P6/mmm YGa2(10-11)/Fd-3m ZnFe2O4(110) stack | ML-r2SCAN+rVV10 with HSE06 band edges (remark: this method failed a lab check) | electron barrier 0.88 eV
CuHPO3·2H2O (P212121, no. 19) | ML-r2SCAN+U (remark: without LO-TO splitting) | top optical phonon 3646 cm-1
Mn4Rh7Ge6 (Im-3m, no. 229) | ML-r²SCAN | bulk modulus 164 GPa
Ti3Cu4 on AlN(000-1) | ML-r²SCAN | interface energy 1.82 J/m²